Neural-network predictions for materials that may not exist (not calculations).

- tetragonal Sr2In4Ga3As (P-4m2, tetragonal): ML-r2SCAN meta-GGA −ε1/ε2 at 633 nm 0.08
- trigonal Ta2La3Zn (P-3m1, trigonal): ML-r2SCAN meta-GGA −ε1/ε2 at 633 nm 0.24
- rhombohedral Mg3Nb2N4 (R-3m, rhombohedral): ML-r2SCAN meta-GGA −ε1/ε2 at 633 nm 0.14
- monoclinic Ca2Dy3Mn2 (C2/m, monoclinic): ML-r2SCAN meta-GGA −ε1/ε2 at 633 nm 0.29
- orthorhombic SmMnSi2 (Cmcm, orthorhombic): ML-r2SCAN meta-GGA −ε1/ε2 at 633 nm 0.00
- hexagonal YSi4B (P6/mmm, hexagonal): ML-r2SCAN meta-GGA −ε1/ε2 at 633 nm 0.12
- monoclinic Hf2Mg3Mn4PAu4 (P2/m, monoclinic): ML-r2SCAN meta-GGA −ε1/ε2 at 633 nm 0.14
- Y2Pd5Ga (P-6m2): ML-r2SCAN meta-GGA −ε1/ε2 at 633 nm 0.02
- rhombohedral AsNi2In (R-3m, rhombohedral): ML-r2SCAN meta-GGA −ε1/ε2 at 633 nm 0.14
- NiMn2Zn (R-3m): ML-r2SCAN meta-GGA −ε1/ε2 at 633 nm 0.08
- Pd6Ag2Si (P42/mnm): ML-r2SCAN meta-GGA −ε1/ε2 at 633 nm 0.43
- tetragonal Ce2Pd4ZnAl3 (P-4m2, tetragonal): ML-r2SCAN meta-GGA −ε1/ε2 at 633 nm 0.73